Calculated results with some random noise added

Crystal & Symmetry & Case & Method & Remark & Result \\
\hline
monoclinic HfO2 & P21/c & 1NN complex of Ca occupying one Hf site with Lu occupying one Hf site & approximate HSE06 & the host may rearrange around Ca_Hf–Lu_Hf(+1); the host may rearrange around Ca_Hf–Lu_Hf(0) & transition level above valence band (+1/0) 0.28 eV \\
β-Ga2O3 & C2/m & nearest-neighbor pair of a Zn_Ga substitution and substitutional magnesium on the gallium sublattice & approximate HSE06 & the host may rearrange around Mg_Ga–Zn_Ga(+1) & association energy for Mg_Ga(0) + Zn_Ga(+1) → Mg_Ga–Zn_Ga(+1) 0.05 eV \\
wurtzite GaN & - & H at an interstitial site with the H interstitial as its nearest neighbour & approximate HSE06 & - & complex binding energy, H_i(-1) + H_i(+1) → H_i–H_i(0) 1.78 eV \\
Si-I & - & single P atom replacing Si and Si at an interstitial site on neighbouring sites & approximate HSE06 & P_Si–Si_i(+1) has rearranged away from the named sites; P_Si–Si_i(0) has rearranged away from the named sites & E(+1/0) − E_VBM 0.96 eV \\
low quartz (SiO2) & - & C_Si-Sn_Si pair & approximate HSE06 & - & reaction energy gain for C_Si(0) + Sn_Si(0) → C_Si–Sn_Si(0) 0.33 eV \\
alpha-Al2O3 & R-3c & nearest-neighbor pair of La in place of one Al atom and Ca in place of one Al atom & approximate HSE06 & the host may rearrange around Ca_Al–La_Al(+1) & +2/+1 level, VBM-referenced 0.07 eV \\
Hf0.5Zr0.5O2 in hafnia's polar orthorhombic form, with Hf and Zr in alternate (001) planes & - & Si on Hf's site next to interstitial H & approximate HSE06 & - & ε(+1/-1) referenced to the valence band edge 3.93 eV \\
4H-SiC & P63mc & complex of P occupying one C site and O on the C sublattice at nearest-neighbour separation & approximate HSE06 & - & binding energy of the +3 complex -0.61 eV \\